Estimates, from a fitted model

# ML-estimated static dielectric constant; ML-estimated energy gap [electron-volts]; ML-estimated highest phonon frequency [wavenumbers]; ML-estimated melting point [K]
TaI4 is 7.9 1.1 210 795
trigonal Nb2Cu4O9 (space group P-3c1) is 15.2 2.3 830 1556
AgAuSWO8 is 9.1 2.6 1200 829
Bi3Mo2O11N is 29.6 2.7 1100 1062
CuAgF3 is 8.0 2.9 480 889
ZrCuSi3O9 is 7.1 3.8 1200 1820
Mn2LuO4 is 14.2 1.5 700 1913
TaTbGeSe6 is 18.8 1.1 280 1340
Ta2CuSr3O9 is 26.6 2.7 850 2118
MoLaO3 is 21.3 1.2 650 2187
MnLi3CsN3O13 is 6.5 2.4 1500 577
Ba2Er0.5Tb0.5NbCe0.018O6.036 is 39.7 3.8 810 2470
KLiCo2P2O8 is 7.3 4.0 1200 1272
PbTi0.26Hf0.74O3 is 137 3.7 780 1575
TiSmNO2 is 115 2.2 740 2142
RbScMo1.25W0.75O8 is 9.2 3.7 990 1436
Nb2NdKO7 is 52 3.6 910 1728
TiSmSbO6 is 20.6 3.4 770 1947
Sr1.85Ba0.15DyNbCe0.018O6.04 is 30.0 3.8 800 2600
Rb2TeO4 is 7.1 3.6 800 1098
CoNd3Cs4Te2O12 is 12.3 2.7 680 1431
tetragonal CaGd2O4 (space group I4/mmm) is 22.9 5.3 620 2359
PdOs2O6 is 18.2 0.19 770 1627
N0.92Ir0.08 (space group R-3m) is 4.24 3.3 2300 428
MnLiF3 is 8.9 7.2 520 1104
GaRuClO3 is 8.8 1.5 790 1149
Mg3Ge3Bi4O15 is 18.7 3.3 840 1345
LiNi0.9Ca0.1PO4 is 7.6 5.0 1100 1510
PbSn0.36Hf0.64O3 is 186 3.3 760 1676
SrHf0.7Ti0.3O3 is 48.2 3.8 810 2610
Fe3Al4SmO12 is 18.7 2.3 790 1761
tetragonal Sr3Ba2Sb2O2 (space group I4/mmm) is 20.9 1.3 310 1754